Learned estimates of DFT results (not calculations)

At the ML-r²SCAN+U level, NdIG (Fe5Nd3O12) (remark: without LO-TO splitting) shows a highest Γ-point phonon frequency of 688 cm^-1. According to ML-r2SCAN, Ta2Ni3Se8 (space group Pbam) (remark: without LO-TO splitting) has a highest Γ-point phonon frequency of 301 cm^-1. According to ML-r²SCAN+rVV10, ScCuSnTeSe2 (space group #63) (remark: without LO-TO splitting) has a highest Γ-point phonon frequency of 236 cm^-1. According to ML-r²SCAN+rVV10, CuOHF (space group #14) (remark: without LO-TO splitting) has a highest Γ-point phonon frequency of 3312 cm^-1.